# Learned estimates of DFT results (not calculations)

Calculations on La migration by the vacancy mechanism in La2Si2O7 (P21/c) (charge: 3, path: the easiest) with ML-r2SCAN on a learned potential's paths yield a barrier height for migration of 2.23 eV.
Calculations on a Mg-on-Al substitution in aluminum bismuth antimonide (Al2BiSb) (I-42d) with ML-r2SCAN+rVV10 with HSE06 band edges (remark: further charges may be stable) yield an acceptor ionization energy (0/-) of 0.02 eV.
Calculations on Sc as a dilute alloying solute in Ni (nickel) with ML-r2SCAN meta-GGA yield a solution enthalpy referenced to the pure solute element of -0.78 eV.
With ML-r2SCAN meta-GGA, we obtain for alpha-potassium octahydrotriborate a static k value of 5.20.
Calculations on a (100)-oriented surface of actinium hafnium niobium oxide (Ac2HfNb4O12) (Cmce) with ML-r2SCAN+U yield an IP of 3.11 eV.
Calculations on a (130)-oriented surface of cesium bismuth rubidium selenide (CsBi2RbSe4) (Cmc2_1) with ML-r2SCAN+rVV10 yield an IP of 4.42 eV.
With ML-r2SCAN meta-GGA, we obtain for amorphous Al45Fe24B31 (remark: a learned potential made the glass; the modulus is about 15% above a fully relaxed glass's) a Young modulus of 163 GPa.
With ML-r2SCAN+rVV10 with HSE06 band edges, we obtain for tetragonal Nd2O2Te (103) covered by δ-NbN (100) (remark: this method failed a lab check; 4f levels left out) an n-SBH of 0.60 eV.
Calculations on Au (111) in contact with KBr (110) with ML-r2SCAN+rVV10 with HSE06 band edges yield an n-SBH of 3.06 eV.
With ML-r2SCAN+U, we obtain for SrNaMnNbO6 (P2_1) a hole effective mass of 2.78 m₀.
With ML-r2SCAN meta-GGA, we obtain for Ag2GeO3 (P212121) a hole effective mass of 2.07 m₀.
Calculations on Ca (111) in contact with Zr-terminated CaZrO3 (010) with ML-r2SCAN+rVV10 with HSE06 band edges yield an n-SBH of 0.77 eV.
With ML-r2SCAN meta-GGA, we obtain for cobalt containing dissolved palladium at 700 kelvin a ΔG_seg at grain boundaries of -0.31 eV.
Calculations on BO_x-inserted amorphous SiO2/HfO2 at a cation dose of 10.9×10¹⁴ cm⁻² with ML-r2SCAN meta-GGA (remark: a learned potential made the glass; this method failed a lab check; the HfO2 is largely crystalline) yield a change in threshold voltage of -0.140 V.
Calculations on a (10-1)-oriented surface of cesium iridium oxide (CsIr2O4) (P2_1/m) with ML-r2SCAN meta-GGA yield a surface formation energy of 0.61 J/m².
Calculations on amorphous Sb26Te74 with ML-r2SCAN+D3 (remark: a learned potential made the glass) yield a formation energy of 0.03 eV per atom.
With ML-r2SCAN with HSE06 band edges, we obtain for interstitial H in LuVO4 (I41/amd) (remark: further charges may be stable) a (+/0) donor level above the valence band of 3.40 eV.
Calculations on F2PtSn3 (Cm) with ML-r2SCAN meta-GGA yield a Drude plasma frequency of 3.20 eV.
Calculations on Nd3Tm2Co15P10 (Pmmn) with ML-r2SCAN meta-GGA (remark: 4f levels left out) yield a predicted E_gap of 0.00 eV.
With ML-r2SCAN meta-GGA, we obtain for a (011)-oriented surface of manganese cobalt germanide (Mn6CoGe) (Amm2) a surface formation energy of 1.59 J/m².
With ML-r2SCAN with HSE06 band edges, we obtain for a Ta-on-O substitution in ordered Mg0.75Hg0.25O (Cmmm) (remark: further charges may be stable) a (+/0) donor level above the valence band of 1.88 eV.
With ML-r2SCAN+rVV10 with HSE06 band edges, we obtain for Na on Ca's site in Ca5Sn2As6 (Pbam) (remark: further charges may be stable) an acceptor ionization energy (0/-) of 0.01 eV.
With ML-r2SCAN meta-GGA, we obtain for intermetallic Ru3Al2Cu4 (Cmcm) a G of 80 GPa.
With ML-HSE06 hybrid DFT, we obtain for MnGe7O16 (Immm) a predicted E_gap of 3.19 eV.
With ML-r2SCAN with HSE06 band edges, we obtain for an YIr2/4H-SiC (000-1) Schottky junction (remark: this method failed a lab check) an n-SBH of 1.18 eV.
Calculations on sodium nickel oxide (Na5NiO4) (Pbca) with ML-r2SCAN+U and HSE06 yield a high-frequency dielectric constant of 2.92.
With ML-r2SCAN+rVV10 with HSE06 band edges, we obtain for 1L SnS in contact with Ru (0001) (remark: this method failed a lab check) an n-SBH of 0.82 eV.
Calculations on non-crystalline Hf-Sr-Zr-O-N (cation ratio Hf:Sr:Zr = 83:14:3, N/(N+O) = 0.35) with ML-r2SCAN+rVV10 (remark: a learned potential made the glass) yield a Young modulus of 136 GPa.
With ML-r2SCAN meta-GGA, we obtain for KMo(SO4)2 (P-3) a G of 20.4 GPa.
With ML-r2SCAN+rVV10, we obtain for non-crystalline ZrLaSnOx (Zr:La:Sn = 67:26:7) (remark: a learned potential made the glass) a formation energy of -3.58 eV per atom.
With ML-HSE06 hybrid DFT, we obtain for a (100)-oriented surface of ZnTiN2 (zinc titanium nitride) (Pmmn) (from the bulk band edges) an IP of 5.08 eV.
Calculations on silver manganese selenide (Ag8MnSe6) (Pmn2_1) with ML-HSE06 hybrid DFT yield a predicted E_gap of 0.00 eV.